Estimated by a model fitted to DFT

1. HfO2 (Pca21), Ag(i) carrying total charge +2, polar orthorhombic: surrogate r2SCAN migration barrier 1.67 eV
2. 4H-SiC, F at an interstitial site immediately neighbouring one Ge atom in place of a host C atom: ML-estimated HSE06 binding energy (positive if they attract) (Ge_C(0) + F_i(+1) → Ge_C–F_i(+1)) 0.47 eV